Surrogate-model predictions for known or invented materials (not first-principles results).

Compound; Space group; System; Functional; Result
In; I4/mmm; dilute Ga solute; ML-r2SCAN; enthalpy of solution from the pure element 0.41 eV
CaHfN2; I-42d; -; ML-r2SCAN; CBM effective mass 0.59 m_e